crystal  space group  case  theory  remark  ε(+1/0) − E_v [eV]
Al3InO6  P-1, triclinic  Al interstitial  ML-r2SCAN with HSE06 band edges  further charges may be stable  4.84
C6H6N10O10  P21/c, monoclinic  O interstitial  ML-r2SCAN with HSE06 band edges  further charges may be stable  0.91
MgLi6Se4  P-42m, tetragonal  H dopant on a Se site  ML-HSE  further charges may be stable  1.88
Y2AsN  Pnma, orthorhombic  O dopant on an As site  ML-DD-RSH-CAM  further charges may be stable  0.85
C14H13NO7  P21, monoclinic  O interstitial  ML-HSE  further charges may be stable  0.63
lanthanum zirconate pyrochlore  -  Cr dopant on a Zr site  ML-r2SCAN with HSE06 band edges  further charges may be stable  1.94
LiCl·H2O  Cmcm, orthorhombic  C dopant on an O site  ML-HSE  further charges may be stable  2.93
Ca3SiO  Pnma  N on Si's site  ML-r2SCAN with HSE06 band edges  further charges may be stable  0.40
Ca3Cu2Zn2As4  P-3m1  Mg on Cu's site  ML-r2SCAN with HSE06 band edges  further charges may be stable  0.64
SnTiO4  Cm, monoclinic  Er dopant on a Ti site  ML-HSE  further charges may be stable; 4f levels left out  0.09
barium dititanate  Pnma, orthorhombic  Cl dopant on an O site  ML-r2SCAN with HSE06 band edges  further charges may be stable  3.89
CrTlCsO4  P21/m, monoclinic  O vacancy  ML-DD-RSH-CAM  further charges may be stable  3.58
SrO  Fm-3m  O vacancy  ML-DD-RSH-CAM  further charges may be stable  4.94
C16H12K2O6  P21/c, monoclinic  F dopant on an O site  ML-HSE  further charges may be stable  2.71
MnSc2Ca8Si3O26  P21/m, monoclinic  Sc-on-Ca antisite  ML-HSE  further charges may be stable  2.48
Cu2ZnSnS4  Pmn21  Lu on Cu's site  ML-HSE  further charges may be stable  1.01
AlBa2CuTe4  I-42m, tetragonal  Ba-on-Cu antisite  ML-r2SCAN+rVV10 with HSE06 band edges  further charges may be stable  1.71
yttrium oxytelluride  I4/mmm, tetragonal  Te-on-O antisite  ML-r2SCAN with HSE06 band edges  further charges may be stable  0.19
GaSr3N3  P63/m, hexagonal  interstitial Li atom  ML-HSE  further charges may be stable  1.41
Gd2MgO4  Fd-3m, cubic  O vacancy  ML-r2SCAN with HSE06 band edges  further charges may be stable  4.03
Pr3ONSe2  C2/m  C on N's site  ML-HSE  further charges may be stable; 4f levels left out  0.95
silicon  Fd-3m, cubic  substitutional P impurity  ML-HSE  further charges may be stable  1.11
In2ZnRbP3  P42/mmc, tetragonal  P-on-Rb antisite  ML-HSE  further charges may be stable  0.42
Ba2Cs4Te39P12  Cm, monoclinic  Br dopant on a Te site  ML-DD-RSH-CAM  further charges may be stable  0.86